# Learned estimates of DFT results for real and hypothetical materials

According to ML-HSE06, cubic Sr2UVS6 in Fm-3m has an estimated band gap E_g of 0.82 eV.
According to ML-HSE06, tetragonal Ba2Ag3Sb3Br26 in P-4m2 has an estimated band gap E_g of 0.45 eV.
According to ML-HSE06, monoclinic Na3CrH7 in Cm has an estimated band gap E_g of 4.01 eV.
At the ML-HSE06 level, hexagonal BaMn3As3 in P63/m shows an estimated band gap E_g of 0.00 eV.